# Approximate values from a learned model for real and hypothetical materials (not calculations)

When Nd₂O₂Sb (space group Ibca) is calculated with ML-DFT (r2SCAN), the B/G is 2.3. When As₄B₂H₁₀In₂N₂O₁₈ (space group P1̄) is calculated with ML-DFT (r2SCAN), the B/G is 1.9. When Sc2Cu4AsPO8 (space group P-3m1) is calculated with ML-r2SCAN+U, the B/G is 2.9. When AuLa₂SnZn₄ (space group Amm2) is calculated with ML-DFT (r2SCAN), the B/G is 2.2. We ran ML-DFT (r2SCAN) on YPd4Ag (space group F-43m) and found that its B/G is 2.7. We ran ML-DFT (r2SCAN) on Ga₂In₃Mg₃ (space group R3m) and found that its B/G is 4.1. We ran ML-DFT (r2SCAN) on HfInPZr (space group P6̄m2) and found that its B/G is 1.8. We ran ML-DFT (r2SCAN) on Cu₃FeSr₄ (space group Pbcn) and found that its B/G is 1.9. We ran ML-DFT (r2SCAN) on H₃LuO₃ (space group P6₃/m) and found that its B/G is 2.2. We ran ML-DFT (r2SCAN) on Ba₂O₉PuY₃ (space group Pc) and found that its B/G is 2.0. We ran ML-DFT (r2SCAN) on Bi₈CCo₂S₅Se₄ (space group Pm) and found that its B/G is 1.9. We ran ML-DFT (r2SCAN) on Ca₉La₂Mg₁₁Sc₆Zn₃ (space group I4̄m2) and found that its B/G is 1.8. When Al₂As₆Ca₃Si₃ (space group Pnnm) is calculated with ML-DFT (r2SCAN), the B/G is 1.4. When CuRh₂Se₄ (space group I4₁/amd) is calculated with ML-DFT (r2SCAN), the B/G is 3.5. We ran ML-DFT (r2SCAN) on LaNi₄Ta (space group C2/m) and found that its B/G is 2.9. We ran ML-r2SCAN+rVV10 on C₂₀H₂₄CoBr₁₄O₄ (space group P1̄) and found that its B/G is 2.1. When C₃₀H₂₄CdI₄O₈ (space group P1̄) is calculated with ML-r2SCAN+rVV10, the B/G is 2.3. When BaCa4Zn3Ga7 (space group C2/m) is calculated with ML-DFT (r2SCAN), the B/G is 1.4. We ran ML-r2SCAN+rVV10 on Ga₅N₃Se₃ (space group Pmm2) and found that its B/G is 1.8. We ran ML-r2SCAN+rVV10 on Ca₅Cu₂Sb₆ (space group Pbam) and found that its B/G is 1.7. We ran ML-DFT (r2SCAN) on AsCa₂O₆Sc (space group R3) and found that its B/G is 2.0. When ordered YTe₀.₇₅Se₀.₂₅ (space group Cmmm) is calculated with ML-DFT (r2SCAN), the B/G is 2.2. We ran ML-r2SCAN+rVV10 on Ba₂Co₃CuPdPt (space group P1) and found that its B/G is 2.7. We ran ML-DFT (r2SCAN) on K₃Nb₅O₁₈Rb₃Ta (space group Cc) and found that its B/G is 2.0. When HfCrP2 (space group Fm-3m) is calculated with ML-DFT (r2SCAN), the B/G is 1.6. We ran ML-DFT (r2SCAN) on CsNb9Ni2S14 (space group P31m) and found that its B/G is 1.6. We ran ML-DFT (r2SCAN) on B₂GaMo₂ (space group P4/mbm) and found that its B/G is 1.9. We ran ML-DFT (r2SCAN) on Ba₂CuNiP₂ (space group P6̄m2) and found that its B/G is 1.8. When Os2MoNiB3 (space group Cmcm) is calculated with ML-DFT (r2SCAN), the B/G is 2.0. We ran ML-DFT (r2SCAN) on B₄NaNbO₁₃Sr₄ (space group P2₁) and found that its B/G is 2.0. When AgMg₄Pd (space group P4/mmm) is calculated with ML-DFT (r2SCAN), the B/G is 2.0. When GeMnTi₂ (space group P4/mmm) is calculated with ML-DFT (r2SCAN), the B/G is 1.9.